ML-r2SCAN+rVV10 predicts that AgGe3Te4 (space group Pm-3m) has a predicted VBM–CBM gap of 0.00 eV.
ML-r2SCAN+rVV10 gives UCsOBr4 (space group C2/m) (temperature: 300 K) a phonon thermal conductivity of the isotopically pure crystal of 0.66 W/(m·K).